crystal  symmetry  system  functional  remark  result
Cu4ZrTe4  P-43m, No. 215  -  ML-r²SCAN+rVV10  -  energy of formation -0.37 eV/atom
CaMgGeO4  Imma  -  ML-r²SCAN  -  mean electron mass 0.39 m_e
Rh2Fe2Zn  P31m, No. 157  -  ML-r²SCAN  -  shear modulus 72 GPa
GaSb/Al0.625Ga0.375As0.4375Sb0.5625 heterojunction on GaSb(001)  -  -  ML-HSE06 with spin–orbit coupling  this method failed a lab check  hole barrier from the first layer into the second 0.39 eV
KTaV2O8  Pnma, No. 62  (001) slab  ML-r²SCAN  -  ionization energy 7.04 eV
Ca18Ge21C  C2, No. 5  (201) slab  ML-r²SCAN  -  surface energy 0.74 J/m2
Mg3NiNb2O9  P-3m1, No. 164  T/K = 300  ML-r²SCAN+U  -  isotopically pure lattice thermal conductivity 5.5 W/(m K)
Ca4ReN5  I4  N migration by the vacancy mechanism, charge: -3, path: the easiest  ML-HSE06 on a learned potential's paths  -  migration barrier 1.62 eV
La3Ta6Zn6Si2C8  P-31m  (11-22) surface  ML-RPBE  -  adsorption energy of H by RPBE -0.58 eV
amorphous Ga13Se62Te19S6  -  -  ML-r²SCAN  a learned potential made the glass  static dielectric constant 16.3
MgCaO2  P3m1, No. 156  (11-20) slab  ML-r²SCAN  -  ionization energy 4.58 eV
NiGa/GaN(0001) contact  -  -  ML-r²SCAN  -  interface energy 1.42 J/m²